Surrogate-model predictions

Q: What does estimated r²SCAN+rVV10 give for the rhombohedral RbLuS2(0001)/tetragonal PbTiO3(100) interface?
A: The ideal work of separation is 0.34 J/m².

Q: What does estimated r²SCAN+rVV10 give for the cubic ScS(100)/orthorhombic Cr3C2(001) interface?
A: The ideal work of separation is 2.17 J/m².